According to ML-HSE06 + SOC, the Ge0.25Si0.75–Ge0.75Si0.25 heterointerface grown on Ge(001) (remark: this method failed a lab check) has an electron barrier from the first layer into the second of 0.50 eV.
According to ML-HSE06 + SOC, the Hg0.125Mg0.875S0.9375Te0.0625–Ga0.5625Al0.4375As heterointerface grown on GaAs(001) (remark: this method failed a lab check) has an electron barrier from the first layer into the second of 0.48 eV.